Crystal	Symmetry	System	Method	Remark	Result
amorphous Hf–Si–Sc–La–O–N (17.3 at.% Hf, 11.3 at.% Si, 9.7 at.% Sc, 2 at.% La, 29.9 at.% O and 29.9 at.% N)	-	-	ML-r2SCAN	a learned potential made the glass	dielectric constant κ (static) 19
Mg3N2	Ia-3	Ag on Mg's site	ML-r2SCAN with HSE06 band edges	further charges may be stable	(0/1−) defect level above the top of the valence band 1.4 eV
Mg₄MnF₁₀	R3̄m	-	ML-r2SCAN+U and HSE06	-	high-frequency dielectric constant 2.0
Zn0.375Cd0.625Se/In0.3125Ga0.6875As on InP(001)	-	-	ML-HSE06 + SOC	this method failed a lab check	CBO (second layer − the first layer) -0.1 eV
Pd(110)–ZrS₃ monolayer interface	-	-	ML-r2SCAN+rVV10	-	rigid work of separation 2.2 J/m2
Ba₃Fe₂O₆(101) slab	I4/mmm	-	an ML model of the study of adsorption in HSE06 (starting from r2SCAN's structures)	-	HSE06 adsorption energy of NH₃ -0.8 eV
cubic LiBr(100)/apatite Ca₅P₃O₁₂F(0001) heterojunction	-	-	ML-r2SCAN+rVV10 with HSE06 band edges	-	VBO (film − the substrate) 1.2 eV
Ta₂Co₂GaSb	P4̄m2	-	ML-r2SCAN+rVV10	-	effective mass (holes) 1.0 mₑ